Formula; Symmetry; Case; Functional; Remark; Result
triclinic KGdMgCu2P6O20; P-1, no. 2; -; ML-r²SCAN; -; shear modulus 39 GPa
trigonal Li2ZrF6(10-10)/hexagonal InN(11-20) interface; -; -; ML-r2SCAN+rVV10 with HSE06 band edges; -; valence band offset (film relative to the substrate) -5.1 eV
non-crystalline Ga18Ge58Se5Si19; -; -; ML-r2SCAN+rVV10; a learned potential made the glass; E_form 0.1 eV per atom
Hf4O5P2; Amm2; (010) surface; ML-r²SCAN; -; E_surf 1.2 J m-2
rhombohedral MnWF6; R-3, no. 148; (3-2-12) facet, from the bulk band edges; ML-HSE06; -; ionization potential 6.9 eV
tetragonal LaCoAs2; P4/nmm, no. 129; (100) facet; ML-r2SCAN+rVV10; -; work function φ 3.6 eV
hexagonal La(0001)/cubic KCl(100) junction; -; -; ML-r2SCAN+rVV10; this method failed a lab check; work of separation per unit area 0.4 J m-2
ZrGe deposited on ZnO(000-1); -; -; ML-r2SCAN with HSE06 band edges; this method failed a lab check; Φ_Bn 0.2 eV
tetragonal Cr4Mn3; I4/mmm, no. 139; -; ML-r²SCAN; -; predicted band gap E_g 0.0 eV
cubic ScOs2P; Fm-3m, no. 225; -; ML-r²SCAN; -; predicted band gap E_g 0.0 eV
monoclinic SbS2; C2, no. 5; -; ML-r2SCAN+rVV10; -; direction-averaged phonon thermal conductivity of the isotopically pure crystal at room temperature from the Boltzmann transport equation with r2SCAN 1.3 W/(m·K)
cubic Ca3SbBr3; I4132, no. 214; -; ML-r2SCAN+rVV10; -; average electron effective mass 0.6 mₑ
NpH2Br; R-3m; -; ML-HSE06; -; predicted band gap E_g 2.8 eV
bilayer TeNBr3; -; -; ML-r2SCAN+rVV10; this method failed a lab check; separation energy per unit area 0.20 J m-2
triclinic KCdGaSeS2; P-1, no. 2; -; ML-r²SCAN; -; shear modulus 11 GPa
P63/mmc C(0001) on R-3c GaF3(10-11), fit 2; -; -; ML-r2SCAN+rVV10 with HSE06 band edges; this method failed a lab check; Φ_Bn 0.2 eV
non-crystalline Hf0.8Al0.2OxNy (N/(N+O) = 0.49); -; -; ML-r2SCAN+rVV10; a learned potential made the glass; density ρ 9.1 g/cm3
PbHfO4; P2/c; (111) surface; ML-r²SCAN; -; E_surf 1.2 J m-2
WMoSe4; Cmm2; Re on W's site; ML-r2SCAN+rVV10 with HSE06 band edges; further charges may be stable; charge-state transition level (+1/0) referenced to the VBM 1.1 eV
β-Al0.75Ga1.25O3/β-Al0.25In0.5Ga1.25O3 on β-Al0.5Ga1.5O3(001); -; -; an ML model of a dielectric-dependent hybrid + SOC; this method failed a lab check; valence band offset (first layer relative to the second layer) -0.3 eV
triclinic CrN4; P-1, no. 2; -; ML-r²SCAN; -; electrical resistivity at 300 K 54 micro-ohm cm
orthorhombic Mn2In3Pd3S10; Aea2, no. 41; -; ML-r²SCAN; -; shear modulus 21 GPa
monoclinic CuPdTe3; P21/m, no. 11; (100) facet; ML-RPBE; -; CO adsorption energy (RPBE) -0.1 eV
monoclinic CeTh3PIr6Pd; Pm, no. 6; (10-1) facet; an ML model of the study of adsorption in HSE06 (starting from r2SCAN's structures); -; CO adsorption energy (HSE06) -2.2 eV